Estimates for ideal, clean interfaces

* Os(0001) on Ta-ended Ta2B(001) (CuAl2 structure): estimated r2SCAN+rVV10 (remark: this method has passed no lab check, and failed one on pairs that react) work of interfacial separation per unit area 6 J/m2
* cubic YPo(100)/cubic VTc(100) interface: estimated r2SCAN+rVV10 interface separation energy 2.5 J/m2
* Fm-3m Ag(100) on Fm-3m Cu(100): estimated r2SCAN+rVV10 interface separation energy 2.8 J/m2
* Bi(0001) on O-ended PtCoO2(0001) (delafossite structure): estimated r2SCAN+rVV10 (remark: this method has passed no lab check, and failed one on pairs that react) work of interfacial separation per unit area 1.5 J/m2